compound & space group & theory & conduction-band spin-splitting constant α [eV Å] \\
\hline
monoclinic lithium hexafluoroaluminate & - & ML-r2SCAN+SOC & 0.0000 \\
LaI2F & P63/mmc & ML-r2SCAN+SOC & 0.0000 \\
KGaUO2(PO4)2 & P-1, no. 2 & ML-r2SCAN+SOC & 0.0000 \\
Hg2ZrO4 & Fddd, no. 70 & ML-r2SCAN+SOC & 0.0000 \\
C24H31KN4O16 & P-1, no. 2 & ML-r2SCAN+SOC & 0.0000 \\
U2MoWO12 & P2_1/c, no. 14 & ML-r2SCAN+SOC & 0.0000 \\
CaBiInBr6 & P3m1 & ML-r2SCAN+SOC & 1.0798 \\
Fr4CuSi2O7 & P-1, no. 2 & ML-r2SCAN+SOC & 0.0000 \\
K2B3Sb7S2O23 & P-1, no. 2 & ML-r2SCAN+SOC & 0.0000 \\
Ca2Mg7Al3P9 & P63 & ML-r2SCAN+SOC & 0.0470 \\
AgSbCrO6 & P-31c, no. 163 & ML-r2SCAN+SOC & 0.0000 \\
C5H6AsCl4Ge & Cm, no. 8 & ML-r2SCAN+SOC & 0.1186 \\